# Estimates from a network trained on simulations (not calculations)

With ML-r2SCAN meta-GGA, we obtain for Hf4CN (Imma) an intraband plasma frequency of 3.25 eV.
Calculations on Sn15IrTe16 (Im-3m) with ML-r2SCAN+rVV10 yield an intraband plasma frequency of 1.98 eV.
Calculations on GaLa3Mg2 (P4mm) with ML-r2SCAN meta-GGA yield an intraband plasma frequency of 2.76 eV.
Calculations on ScHf2Rh3 (P4/mmm) with ML-r2SCAN, from the Fermi surface yield an average plasma frequency of 5.62 eV.
With ML-r2SCAN meta-GGA, we obtain for ThRu2Ga2 (Fddd) an intraband plasma frequency of 2.24 eV.
Calculations on SrAgGa2 (Cmcm) with ML-r2SCAN meta-GGA yield an intraband plasma frequency of 4.51 eV.
Calculations on HfSc6Ta3 (I-4) with ML-r2SCAN meta-GGA yield an intraband plasma frequency of 1.80 eV.
With ML-r2SCAN meta-GGA, we obtain for Mo4Si (Pnnm) an intraband plasma frequency of 4.24 eV.